Estimates from a network trained on simulations for known or invented materials:

Crystal & Space group & Theory & Remark & Predicted band gap [eV] \\
\hline
Ba6ZrO8 & I4/mmm & ML-DD-RSH-CAM & - & 4.96 \\
ordered CuGa$_{0.5}$Al$_{0.5}$S$_2$ & I$\bar{4}$, tetragonal & ML-DD-r2SCANH with spin-orbit coupling & - & 2.91 \\
RaSrAg$_4$O$_8$ & Pmmm, orthorhombic & ML-HSE & - & 2.22 \\
AcZnIO6 & P312 & ML-HSE & - & 4.16 \\
strontium cyanamide & I4/mcm, tetragonal & ML-HSEsol & - & 4.23 \\
CoCO$_3$F & P$\bar{1}$, triclinic & ML-HSE & - & 2.76 \\
K4Zn2Si2GeSe8 & P-1 & an ML model of an optimally tuned hybrid with spin-orbit coupling & - & 3.56 \\
Na2TaNbTe4 & P-6m2 & ML-HSE & - & 0.73 \\
Li$_{12}$InAsS$_5$ & P6$_3$/mmc, hexagonal & ML-HSE & - & 1.64 \\
Ti3PdN & Fm-3m & ML-HSE & - & 0.00 \\
ordered Rb$_{0.5}$Na$_{0.5}$CuBr$_3$ & Fmmm, orthorhombic & ML-HSE & - & 1.12 \\
Rb2Be3Se4 & Ibam & ML-HSE & - & 3.94 \\
YPuAlTeH$_2$I$_5$ & P$\bar{6}$m2, hexagonal & ML-HSE & - & 2.37 \\
MgCaS$_2$ & Pna2$_1$, orthorhombic & ML-GW (G0W0@r2SCAN) & - & 5.50 \\
Mg$_2$Sc$_2$Ag$_3$BrCl$_{12}$ & P$\bar{3}$1c, trigonal & ML-HSE & - & 4.22 \\
ordered Rb$_{0.25}$Na$_{0.5}$Li$_{0.25}$ScO$_2$ & P6$_3$/mmc, hexagonal & ML-HSE & - & 5.31 \\
K$_2$LiVO$_4$ & P2$_1$2$_1$2$_1$, orthorhombic & ML-HSE & - & 5.73 \\
CuAl$_2$PSe$_2$ & I$\bar{4}$m2, tetragonal & ML-HSE & - & 1.95 \\
LaYSb$_2$Se$_6$ & P2$_1$/c, monoclinic & an ML model of an optimally tuned hybrid with spin-orbit coupling & - & 1.43 \\
Cu3TaTeSe3 & R3m & ML-DD-RSH-CAM with spin-orbit coupling & - & 2.47 \\
NdCu3(OH)6F3 & P-3m1 & ML-HSE & 4f levels left out & 4.24 \\
SrY$_2$Se$_4$ & Cmcm, orthorhombic & ML-HSE & - & 1.79 \\
Lu$_7$AlO$_{12}$ & R$\bar{3}$, rhombohedral & ML-HSE & - & 5.52 \\
LiBe$_2$InTe$_4$ & I$\bar{4}$, tetragonal & ML-HSE & - & 2.18 \\
Mo$_{32}$OS$_{63}$ & P3m1, trigonal & ML-evGW0 & - & 1.04 \\
Sr2LaGaO5 & Fmmm & ML-HSE & - & 4.78 \\
ordered Hg$_{0.8}$Zn$_{0.2}$S & R3m, rhombohedral & ML-evGW0 & - & 0.69 \\
Ba4PdTaO8 & P-42m & ML-HSE & - & 1.23 \\
KRhP2O7 & P21/c & ML-HSE & - & 3.80 \\
tetraphosphorus pentasulfide & Fm$\bar{3}$m, cubic & ML-QSGW & - & 4.61 \\
C$_{16}$H$_{18}$ClNO$_2$Se & P$\bar{1}$, triclinic & ML-HSE & - & 3.84 \\
CaPb(BO$_3$)$_2$ & R$\bar{3}$, rhombohedral & ML-DD-r2SCANH with spin-orbit coupling & - & 4.93 \\